Machine-learning estimates, not calculations

compound	space group	case	theory	remark	result
monoclinic HfO2	P21/c	Sn_Hf-Fe_i complex	ML-predicted HSE06	-	binding energy, neutral complex from neutral partners 0.24 eV
wurtzite GaN	-	P on the Ga sublattice in the first coordination shell of the P_Ga substitutional defect	ML-HSE06	-	complex binding energy for total charge +4 -1.64 eV
4H-SiC	-	Re_C-O_i complex	estimated HSE06	shallow levels aren't counted	E(+3/+1) − E_VBM 0.91 eV